Estimated by a model fitted to DFT

α-Al2O3, nearest-neighbour pair of a single Ta atom replacing Al and Ta at a site normally held by Al by ML-estimated HSE06 => pair binding energy at total charge +1 1.61 eV